Estimated by a model fitted to DFT

ML-r2SCAN+rVV10 predicts that a cubic GaP(111)B/antifluorite Na$_2$O(111) junction has a work of separation W$_{sep}$ of 1.27 J m-2.
ML-r2SCAN+rVV10 gives a cubic TaN(100)/trigonal SrMg$_2$N$_2$(10$\bar{1}$1) junction (remark: this method failed a lab check: work of separation) a work of separation W$_{sep}$ of 1.43 J m-2.
ML-r2SCAN+rVV10 predicts that the CuZn(110)/Ti-terminated aluminium diboride-type TiB$_2$(0001) interface (remark: this method has passed no lab check, and failed one on pairs that react) has a work of separation W$_{sep}$ of 4.1 J m-2.
ML-r2SCAN+rVV10 gives a tetragonal Hf$_3$Ge$_2$(100)/cubic Ta$_3$Al$_2$C(100) junction a work of separation W$_{sep}$ of 4.9 J m-2.